Rough figures, taken from calculations and perturbed at random

Formula; Symmetry; System; Method; Remark; Result
h-BN; P63/mmc; B in place of one N atom; approximate HSE06; -; location of ε(-1/-2) above the valence band edge 4.87 eV
silicon; -; nearest-neighbour configuration of a single Sn atom replacing Si and the Cl_i defect; approximate HSE06; -; binding energy of the pair in charge state 0 -0.26 eV
Hf0.5Zr0.5O2 in hafnia's polar orthorhombic form, with Hf and Zr in alternate (001) planes; -; complex of lanthanum on the hafnium site and a titanium atom occupying a hafnium site; approximate HSE06; -; energy lowering upon pairing, La_Hf(0) + Ti_Hf(0) → La_Hf–Ti_Hf(0) 0.18 eV
monoclinic HfO2; P21/c; nearest-neighbor pair of In on the Hf site and Al in place of one Hf atom; approximate HSE06; the host may rearrange around Al_Hf–In_Hf(0); binding energy (positive if they attract) (Al_Hf(0) + In_Hf(0) → Al_Hf–In_Hf(0)) 2.06 eV
wurtzite AlN; -; carbon atom occupying a nitrogen site; approximate HSE06; -; E_C − ε(+1/0) 4.74 eV
4H-SiC; -; P replacing a C atom paired with S replacing a C atom; approximate HSE06; -; binding energy associated with P_C(+1) + S_C(+2) → P_C–S_C(+3) -0.63 eV
ZrO2; P21/c; interstitial Cr atoms in charge state +3, monoclinic, unpaired electrons: 3; approximate HSE06; -; long-range migration barrier (along [1 0 1]) 2.08 eV
wurtzite GaN; -; Si occupying one Ga site directly beside interstitial F; approximate HSE06; F_i can rearrange into a lower defect; binding energy, neutral complex from neutral partners 3.6 eV